Estimates for ideal, clean interfaces

Formula, Method, Remark, Work of separation [J m-2]
tetragonal BiOCl(001) covered by oP10-CrB4(101), ML-predicted r2SCAN+rVV10, this method failed a lab check: work of separation, 0.7
Pm-3m Ni3Ge(111) on Pm-3m TmAu(100), ML-predicted r2SCAN+rVV10, -, 3.4
rhombohedral Y6WO12(10-11) covered by β-TeO3(0001), ML-predicted r2SCAN+rVV10, -, 2.32
P213 CoSi(111) on P-3m1 PtTe2(0001), ML-predicted r2SCAN+rVV10, -, 1.73
trigonal MgAl2C2(0001) covered by tetragonal TiGa3(001), ML-predicted r2SCAN+rVV10, this method failed a lab check: work of separation, 1.79
Pu2C3-type Y2C3(110) covered by orthorhombic SrRuO3(100), ML-predicted r2SCAN+rVV10, -, 3.45
cubic SrTe(100) covered by monoclinic MgWO4(010), ML-predicted r2SCAN+rVV10, -, 0.77
cubic HfC(100) covered by hexagonal Zr(10-11), ML-predicted r2SCAN+rVV10, -, 3.23
B2 VTc(111) covered by bcc Na(110), ML-predicted r2SCAN+rVV10, -, 1.45
TiSi2(021) [Cmcm] covered by fcc Ac(100), ML-predicted r2SCAN+rVV10, -, 2.41
tetragonal Ti2N(110) covered by cubic ZrIr3(100), ML-predicted r2SCAN+rVV10, -, 5.63
cubic TaIr3(100) covered by D03 LaMg3(110), ML-predicted r2SCAN+rVV10, -, 3.8
Sn(100) bonded to Zr-terminated Zr2SnC(0001), ML-predicted r2SCAN+rVV10, "this method has passed no lab check, and failed one on pairs that react", 3.22
Fm-3m Ac(111) on R-3m CdCN2(01-12), ML-predicted r2SCAN+rVV10, this method failed a lab check: work of separation, 1.26
orthorhombic Sc2S3(001) covered by monoclinic HfSe3(001), ML-predicted r2SCAN+rVV10, -, 0.48
monoclinic MgGeO3(110) covered by hexagonal BaAgP(0001), ML-predicted r2SCAN+rVV10, -, 0.61
antifluorite Ir2P(111) covered by hexagonal Mg(10-10), ML-predicted r2SCAN+rVV10, -, 2.92
I-42d AgGaSe2(110) on Fm-3m CaSe(100), ML-predicted r2SCAN+rVV10, -, 0.51
trigonal ZrTe2(0001) covered by tetragonal NbAs(103), ML-predicted r2SCAN+rVV10, -, 0.52
P6/mmm VB2(10-12) on P213 PdGa(100), ML-predicted r2SCAN+rVV10, -, 2.9
rutile IrO2(100) covered by cubic FeNi3(110), ML-predicted r2SCAN+rVV10, -, 3.42
R-3m NaTlO2(10-14) on P42/mnm MgSb2O6(100), ML-predicted r2SCAN+rVV10, -, 0.43
antifluorite Na2O(110) covered by orthorhombic Ca3VN3(001), ML-predicted r2SCAN+rVV10, -, 1.25
trigonal TiTe2(0001) covered by hexagonal Zr5Al3C(10-11), ML-predicted r2SCAN+rVV10, -, 1.46